Properties predicted by machine learning for known or invented materials (not simulated directly):

| compound | symmetry | theory | result |
|---|---|---|---|
| BeS | P2/m | ML-r²SCAN | electronic permittivity by r2SCAN 4.77 |
| RbMoReO7 | Cmc21 | ML-r2SCAN+U and HSE06 | electronic permittivity 3.45 |
| Sc2S3 | Fddd | ML-r²SCAN | electronic permittivity by r2SCAN 6.97 |
| ZnBe2Te3 | R3m, rhombohedral | ML-r²SCAN | electronic permittivity by r2SCAN 7.14 |
| orthorhombic AgGaSe2 | - | ML-r²SCAN | electronic permittivity 7.59 |
| MgSe | Cmmm | ML-r2SCAN+U and PBEsol+U | electronic permittivity 5.83 |
| Ga2S3 | Cmc2_1, orthorhombic | ML-HSE | electronic permittivity 5.31 |
| FeGaSb2O8 | P-1, triclinic | ML-HSE06, on the structure from r2SCAN+U | electronic permittivity 4.32 |
| SrMgZrGeN4 | P-3 | ML-r²SCAN | electronic permittivity by r2SCAN 5.82 |
| Fr2Rb4Zn3Cl12 | I4/mmm, tetragonal | ML-HSE | electronic permittivity 2.64 |
| LiYO2 | C2/c | ML-HSE | electronic permittivity 3.37 |
| LiCaYMgS4 | P2/m, monoclinic | ML-r²SCAN | electronic permittivity by r2SCAN 5.10 |
| Cs3RbSn2H4F12 | Pc, monoclinic | ML-r²SCAN | electronic permittivity 2.21 |
| CaAl2HfN4 | I-42m | ML-r²SCAN | electronic permittivity by r2SCAN 5.22 |
| Ca2CsGaF8 | Cmmm, orthorhombic | ML-HSE | electronic permittivity 2.01 |
| FrRbNi3S4 | R-3, rhombohedral | ML-r²SCAN | electronic permittivity by r2SCAN 6.64 |
| Ba2Ni(BO3)2 | P-6m2, hexagonal | ML-r2SCAN+U and HSE06 | electronic permittivity 3.27 |
| Zn4MoO7 | P-62m, hexagonal | ML-r²SCAN | electronic permittivity 4.94 |
| SmRhSeO6 | Pbam | ML-r²SCAN | electronic permittivity 5.48 |
| Ca2Sr(BO3)2 | I-4m2, tetragonal | ML-r²SCAN | electronic permittivity 2.95 |
| Ca27Po2S25 | Immm, orthorhombic | ML-HSE | electronic permittivity 4.74 |
| Sr2In2O5 | C2/m | ML-r²SCAN | electronic permittivity 3.94 |
| YAlTe3 | Ama2, orthorhombic | ML-HSE | electronic permittivity 6.42 |
| AgPb4O4Cl | P4/n, tetragonal | ML-r2SCAN and r2SCAN+rVV10 | electronic permittivity 5.26 |